hexagonal Y4Mn3Ru6Rh in #194 was studied in ML-r2SCAN meta-GGA, where its transverse sound velocity equals 2.3 km s⁻¹. rhombohedral La8SiAs3Te4 in #166 was studied in ML-r2SCAN+rVV10, where its transverse sound velocity equals 2.4 km s⁻¹.